formula; space group; theory; plasma frequency [eV]
Bi1 Ge3 Hf1 La4 N1; Cmm2, orthorhombic; ML-r²SCAN; 1.75
Ac1 Au1 Ge1; P63/mmc, hexagonal; ML-r²SCAN; 1.94
Hg2 N1 Ti3; P4132, cubic; ML-r²SCAN; 1.99
Al8 Ba3 Sr1; R3m, rhombohedral; ML-r²SCAN; 4.44
Ir2 Si3; Pbcn, orthorhombic; ML-r²SCAN; 2.95
AlCr6In4Ga2W; P6322; ML-r²SCAN; 2.04
Al9 Ca1 Rh2; P6/mmm, hexagonal; ML-r²SCAN; 3.59
Pt2 Zn1; Immm, orthorhombic; ML-r²SCAN; 6.25
La9Ge4; I4/m; ML-r²SCAN; 1.76
Hg2 N1 Ti4; Fd-3m, cubic; ML-r²SCAN; 1.83
Be10 Nb3 W2 Zr5; Pna21, orthorhombic; ML-r²SCAN; 2.42
Rh8 Zn1; I4/mmm, tetragonal; ML-r²SCAN; 4.82